## ordered Cd0.5Zn0.5Te (010) surface [Pna2_1]
ML-r2SCAN+rVV10 results
surface energy per unit area: 0.3 J m-2